Surrogate-model predictions for materials that may not exist (not calculations)

formula; space group; theory; rms band velocity at the Fermi level [×10⁵ m/s]
ScPtZn₄; P6/mmm, #191; ML-r2SCAN; 6.58
Sc3Ga4Br; Fmmm; ML-r2SCAN; 4.00